Output of a DFT surrogate for known or invented materials (not first-principles results)

| Formula | Space group | Functional | Estimated bandgap energy [eV] |
|---|---|---|---|
| C₄H₁₀N₃O₅P | P-1 | ML-r2SCAN+rVV10 | 4.00 |
| CoSiSn₄Ru₂ | P-4m2 | ML-r²SCAN | 0.00 |
| ordered K₀.₇₅Li₀.₂₅Ge | Pnma | ML-r2SCANh | 1.99 |
| Li₅PS₄F₂ | Amm2 | ML-r²SCAN | 2.86 |
| Ba₂Ca₃Pd₄ | P2₁/c | ML-r²SCAN | 0.00 |
| ordered K₀.₅Na₀.₅AlH₄ | R-3m | ML-r²SCAN | 5.23 |
| Sc₃FeRh₃ | C2/m | ML-r²SCAN | 0.00 |
| Pd₇Te₃ | C2/m | ML-r²SCAN | 0.00 |
| Mg₃Nb₇V₆InMo | Amm2 | ML-r²SCAN | 0.00 |
| AlWN2 | P63/mmc | ML-r²SCAN | 0.00 |
| Bi13Ga14Te2P27 | R3 | ML-r2SCANh | 0.90 |
| Zn₂Cu₂₈AgPd | P2/m | ML-r²SCAN | 0.00 |